Estimates, from a fitted model

# ML-estimated band gap [eV]; ML-estimated total thermal conductivity [W/(m K)]; ML-estimated Debye temperature [K]; ML-estimated melting point [K]
K2As4Sn3S14 [P4/n] 2.07 1.0 190 772
YSb0.6Bi0.4Pt 0.04 2.3 260 1837
Ba3Mg0.7Co0.3PtO6 2.06 1.6 330 1770
Ag1 K2 O4 Ta1 3.26 1.3 240 1189
Rb1.25Cs0.75SiO3 5.74 1.1 270 1242
Cr1 F2 K1 O6 2.18 1.3 240 433
CsZr0.26W1.74O6 3.44 1.5 280 1333
Hg3C2Br2N4 3.15 1.1 140 538
Al0.57B0.43N 5.93 29 1100 1897
Na1.7K0.3SO4 7.19 1.7 430 1090
Al2 Li6 O12 Se3 [R3c, No. 161] 5.38 2.0 480 1073
BaHgSnSe4 2.21 0.52 160 1106
Ca2 In1 S5 Sm1 2.63 1.2 300 1534
Y(InS2)3 1.27 1.3 280 1329
Cl3 Eu4 H8 Mo1 Te2 1.90 1.6 220 924
O4 Pt1 Zr1 2.32 13 460 2032
Cu2InAlSe3.4S0.6 1.71 1.8 250 1300
dicobalt triselenide (Co2Se3) 0.32 2.6 320 1162
Lu1 Nd1 O3 [P-3m1, No. 164] 5.32 2.5 400 2508
Ca0.85Yb0.15Sb 0.47 2.1 230 1550
Dy1 Li1 S2 3.37 2.7 310 1811
Li2CdCl4 5.64 1.3 240 774
Ti2N2O 1.50 7.7 630 2035
Yb2Zn0.97Ni0.03MnO6 2.00 2.5 420 1858